At the ML model of the study of a defect (r2SCAN, against HSE06's band edges) level, a hydrogen interstitial defect (H_i) in ordered Sc0.125Ga0.875N in No. 8 (remark: further charges may be stable) shows a defect's formation energy in mid-gap, under the growth that favours it of 1.11 eV.

According to ML-r2SCAN with HSE06 band edges, a bismuth atom occupying a beryllium lattice site (Bi_Be) in SrBe2Hf2O7 in No. 31 (in the growth that favours it most) (remark: further charges may be stable) has a formation energy with Fermi level in mid gap of 2.05 eV.

At the ML-r2SCAN with HSE06 band edges level, In on Cs's site in Cs15Te9As8Pd6W2 in C2/c (in the growth that favours it most) (remark: further charges may be stable) shows a formation energy with Fermi level in mid gap of 1.33 eV.

At the ML-r2SCAN+rVV10 with HSE06 band edges level, a vacancy on the tellurium sublattice (V_Te) in BeZnTe2 in No. 156 (in the growth that favours it most) (remark: further charges may be stable) shows a formation energy with Fermi level in mid gap of 2.38 eV.

At the ML-r2SCAN with HSE06 band edges level, a beryllium interstitial (Be_i) in BeZnS2 in No. 115 (in the growth that favours it most) (remark: further charges may be stable) shows a formation energy with Fermi level in mid gap of 2.76 eV.

According to ML-r2SCAN with HSE06 band edges, Yb on In's site in TlCu3In6SnSe13 in R3 (in the growth that favours it most) (remark: further charges may be stable) has a formation energy with Fermi level in mid gap of 0.82 eV.

According to ML-r2SCAN+rVV10 with HSE06 band edges, a copper atom occupying a magnesium lattice site (Cu_Mg) in Mg3Sb2 (trimagnesium diantimonide) in No. 164 (in the growth that favours it most) (remark: further charges may be stable) has a formation energy with Fermi level in mid gap of 0.58 eV.

According to ML-r2SCAN with HSE06 band edges, N on Si's site in Ag2ZnSiSe4 in I-4 (in the growth that favours it most) (remark: further charges may be stable) has a formation energy with Fermi level in mid gap of 3.81 eV.

According to an ML model of the study of a defect (r2SCAN, against HSE06's band edges), a lithium interstitial defect (Li_i) in AlPO4 (aluminum orthophosphate) in No. 13 (remark: further charges may be stable) has a defect's formation energy in mid-gap, under the growth that favours it of 0.34 eV.

According to ML-r2SCAN with HSE06 band edges, a vacancy on the oxygen sublattice (V_O) in FeOCl (iron(III) oxychloride) in No. 12 (in the growth that favours it most) (remark: further charges may be stable) has a formation energy with Fermi level in mid gap of 1.05 eV.

At the ML-r2SCAN with HSE06 band edges level, a strontium-on-hafnium antisite (Sr_Hf) in TlSrHfSbO6 in No. 216 (in the growth that favours it most) (remark: further charges may be stable) shows a formation energy with Fermi level in mid gap of 1.46 eV.

At the ML-r2SCAN with HSE06 band edges level, a zinc interstitial defect (Zn_i) in AlSiP in No. 156 (in the growth that favours it most) (remark: further charges may be stable) shows a formation energy with Fermi level in mid gap of 2.14 eV.

According to ML-r2SCAN+rVV10 with HSE06 band edges, interstitial H in Ag5AlS4 in P21 (in the growth that favours it most) (remark: further charges may be stable) has a formation energy with Fermi level in mid gap of 1.13 eV.

According to ML-r2SCAN with HSE06 band edges, Cl vacancy in Er(ClO4)3 in P63/m (in the growth that favours it most) (remark: further charges may be stable) has a formation energy with Fermi level in mid gap of 4.17 eV.

At the ML model of the study of a defect (r2SCAN, against HSE06's band edges, with one trapped carrier's self-interaction removed) level, interstitial Br in NiZrO3 in Pnma (remark: further charges may be stable) shows a defect's formation energy in mid-gap, under the growth that favours it of 7.72 eV.

At the ML model of the study of a defect (r2SCAN, against HSE06's band edges, with one trapped carrier's self-interaction removed) level, an oxygen interstitial defect (O_i) in ordered MgGe0.5Si0.5N2 in No. 31 (remark: further charges may be stable) shows a defect's formation energy in mid-gap, under the growth that favours it of 4.47 eV.